These calculated values have been blurred a little, so none is exact

formula  symmetry  system  theory  remark  result
HfZrO4  Pc  O vacancy adjacent to substitutional Y on the Hf site, an ordered alloy  approximate HSE06  -  transition level above valence band (-1/-3) 5.32 eV
β-Ga2O3  -  In on Ga's site next to a vacancy of Ga  approximate HSE06  In_Ga–v_Ga can rearrange into a lower defect  transition level for 0/-1 relative to the VBM 1.24 eV
α-Al2O3  -  Hf on Al's site next to Hf on Al's site  approximate HSE06  some electrons of Hf_Al–Hf_Al(-3) may be the host's own  E(-2/-3) − E_VBM 8.27 eV
anatase TiO2  I41/amd  nearest-neighbor pair of Y replacing a Ti atom and F at an O site  approximate HSE06  -  +1/0 charge-state transition energy above the VBM 1.14 eV